# Values estimated by a neural network for materials that may not exist

## YAlBr6 in P-1
ML-r2SCAN results
predicted bandgap: 3.89 eV

## a-Si–As–Te (15 at.% Si, 39 at.% As and 46 at.% Te)
ML-r2SCAN+rVV10 results
remark: a learned potential made the glass
formation energy: 0.08 eV/atom

## monoclinic AsSiS3 in P21/c
ML-r2SCAN+D4 results
incompressibility: 15.5 GPa

## amorphous Si34Al25Zr21B20 oxide
ML-r2SCAN+rVV10 results
remark: a learned potential made the glass
gravimetric density: 3.05 g cm⁻³